Machine-learning estimates, not calculations

Q: What does surrogate r²SCAN+rVV10 give for cubic HfB12(100) with an AlB2-type ThNi2(10-11) overlayer?
A: The work of separation per unit area is 3.97 J/m².